Estimated by a model fitted to DFT

formula; functional; remark; W_sep [J m-2]
P6/mmm LaGa2(10-12)/P-4m2 InGaSb2(100) [zincblende (110)] junction; ML-predicted r2SCAN+rVV10; this method failed a lab check: work of separation; 1.49
Pnma CoB(110) on Immm Sr2PdO3(001); ML-predicted r2SCAN+rVV10; this method failed a lab check: work of separation; 1.37
P42/nmc Nb4O5(100)/R-3 Y6WO12(01-12) junction; ML-predicted r2SCAN+rVV10; this method failed a lab check: work of separation; 2.13
P6/mmm ThNi2(10-10)/Cmcm TiSi2(021) junction; ML-predicted r2SCAN+rVV10; -; 4.55
P-6m2 MoC(10-10)/Fdd2 Y3Ge5(010) junction; ML-predicted r2SCAN+rVV10; -; 2.72
AgMg(110) deposited on NaCl(110); ML-predicted r2SCAN+rVV10; this method failed a lab check: a work of adhesion's change between two substrates; 0.49
P63/mmc AlTi4N3(0001)/Pnma Co2Si(100) junction; ML-predicted r2SCAN+rVV10; -; 5.16
P63/mmc Os(0001)/Pnma Sr2Si(010) junction; ML-predicted r2SCAN+rVV10; this method failed a lab check: work of separation; 2.83
Imma BaAg2(011)/I4/m Nb21S8(110) junction; ML-predicted r2SCAN+rVV10; -; 1.86
P-3m1 ZrTe2(0001)/Im-3m Na(110) junction; ML-predicted r2SCAN+rVV10; -; 1
R-3 La4Ti3O12(10-14) on F-43m ZnS(100); ML-predicted r2SCAN+rVV10; -; 1.26
Pm-3m ScPt3(100)/I4/mmm NbPd3(001) junction; ML-predicted r2SCAN+rVV10; -; 5.99
Pm-3m PaIr3(100)/Pm-3m ThTe(110) junction; ML-predicted r2SCAN+rVV10; -; 3.75
P213 CoSi(110)/Fm-3m CoO(100) junction; ML-predicted r2SCAN+rVV10; this method failed a lab check: work of separation; 1.38
P42/n Nb3Si(110)/Pm-3m NdZn(110) junction; ML-predicted r2SCAN+rVV10; -; 2.98
Fm-3m Rh(110)/F-43m ScNiSb(110) junction; ML-predicted r2SCAN+rVV10; this method failed a lab check: work of separation; 3.44
Fm-3m Rh(110)/Fd-3m Si(110) junction; ML-predicted r2SCAN+rVV10; this method failed a lab check: work of separation; 5.44
P63/mmc RhTe(10-11)/P-3m1 BaMg2As2(0001) junction; ML-predicted r2SCAN+rVV10; this method failed a lab check: work of separation; 1.31
P-1 Mg2V2O7(010)/P-3m1 MgBe2N2(0001) junction; ML-predicted r2SCAN+rVV10; -; 0.71
P63/mmc Ti3SiC2(0001)/Fm-3m ScB12(110) junction; ML-predicted r2SCAN+rVV10; -; 5.8
P4/mbm YB4(110) on Pm-3m FeCo(110); ML-predicted r2SCAN+rVV10; -; 3.94
Im-3m Fe(110) on I-42d CuInSe2(101); ML-predicted r2SCAN+rVV10; this method failed a lab check: work of separation; 1.86
F-43m AlP(100)/Cmcm La3TaO7(100) junction; ML-predicted r2SCAN+rVV10; -; 2.02
TiAl(101) deposited on Sn-terminated Zr2SnC(0001); ML-predicted r2SCAN+rVV10; this method has passed no lab check, and failed one on pairs that react; 2.89
P21/m ZrSe3(001) on Fd-3m Si(110); ML-predicted r2SCAN+rVV10; -; 1.51
I4/mmm Pr2O2Te(101) on F-43m CuBr(111)A; ML-predicted r2SCAN+rVV10; -; 0.73
I41/a SrZnF4(001)/Pm-3m SrTiO3(100) junction; ML-predicted r2SCAN+rVV10; -; 1.33
F-43m SiC(100)/Fm-3m SrSe(100) junction; ML-predicted r2SCAN+rVV10; -; 2.04
Pm-3m RuAl(110)/Fd-3m YRh2(110) junction; ML-predicted r2SCAN+rVV10; -; 4.04
Cmcm CaAg(010) on R-3m MgB9N(0001); ML-predicted r2SCAN+rVV10; this method failed a lab check: work of separation; 1.56
P21/c Ba3P14(010)/P42/mnm SnO2(100) junction; ML-predicted r2SCAN+rVV10; -; 0.88
Pbca HfO2(001)/Fm-3m Li3Sb(110) junction; ML-predicted r2SCAN+rVV10; -; 1.36